# Output of a DFT surrogate for real and hypothetical materials (not simulated directly)

We ran ML-r²SCAN+rVV10 on Al and In on each other's sites in InAlSb2 (R3m) (charge: 0) and found that its energy to exchange two nearby atoms is -0.11 eV.
When a pair of B_Ge and Ge_B antisite defects in tetragonal B2GeNb5 (I4/mcm, #140) (charge: 0) is calculated with ML-r2SCAN meta-GGA, the energy to exchange two nearby atoms is 2.21 eV.
We ran ML-r2SCAN meta-GGA on a pair of Li_Cr and Cr_Li antisite defects in trigonal CrLiMg2O8Rb (P31c, #159) (charge: 0) and found that its energy to exchange two nearby atoms is 3.93 eV.
We ran ML-r2SCAN meta-GGA on a pair of Re_Os and Os_Re antisite defects in orthorhombic YZrRe2Os2 intermetallic (Cmc2_1, #36) (charge: 0) and found that its energy to exchange two nearby atoms is -0.09 eV.
When Al and Mg on each other's sites in Mg3Al2Si3O12 (Ia-3d) (charge: 0) is calculated with ML-r2SCAN meta-GGA, the energy to exchange two nearby atoms is 2.20 eV.
When a pair of Co_In and In_Co antisite defects in tetragonal indium cobalt nitride InCoN2 (I-42d, #122) (charge: 0) is calculated with ML-r2SCAN meta-GGA, the energy to exchange two nearby atoms is 1.29 eV.
When a pair of Mn_Rh and Rh_Mn antisite defects in orthorhombic MnRh2 intermetallic (Pnma, #62) (charge: 0) is calculated with ML-r2SCAN meta-GGA, the energy to exchange two nearby atoms is 0.26 eV.
We ran ML-r2SCAN meta-GGA on W and Mo on each other's sites in WMoO6 (P21/m) (charge: 0) and found that its energy to exchange two nearby atoms is 0.16 eV.
We ran ML-r2SCAN meta-GGA on Pt and Zn on each other's sites in PtZn (P4/mmm) (charge: 0) and found that its energy to exchange two nearby atoms is 1.71 eV.
We ran ML-r2SCAN meta-GGA on Al and Ti on each other's sites in AlTi3O4 (Pm-3m) (charge: 0) and found that its energy to exchange two nearby atoms is -0.05 eV.
When a pair of Au_Ga and Ga_Au antisite defects in monoclinic Cu2Au3Ga3 intermetallic (P2_1/c, #14) (charge: 0) is calculated with ML-r2SCAN meta-GGA, the energy to exchange two nearby atoms is 0.14 eV.
When Cd and Y on each other's sites in YCd (Pm-3m) (charge: 0) is calculated with ML-r2SCAN meta-GGA, the energy to exchange two nearby atoms is 1.88 eV.
When the Al–V exchange defect in cubic Mn2VAl intermetallic (Fm-3m, #225) (charge: 0) is calculated with ML-r2SCAN meta-GGA, the energy to exchange two nearby atoms is 0.18 eV.
We ran ML-r²SCAN+rVV10 on a pair of Hg_Se and Se_Hg antisite defects in monoclinic ordered HgSe0.25S0.75 (C2, #5) (charge: 0) and found that its energy to exchange two nearby atoms is 1.98 eV.
We ran ML-r2SCAN meta-GGA on a pair of Ni_Co and Co_Ni antisite defects in trigonal CoNi4 intermetallic (P3_121, #152) (charge: 0) and found that its energy to exchange two nearby atoms is 0.00 eV.
When a pair of In_Nb and Nb_In antisite defects in monoclinic indium niobium sulfide In2NbS6 (C2/m, #12) (charge: 0) is calculated with ML-r²SCAN+rVV10, the energy to exchange two nearby atoms is 0.66 eV.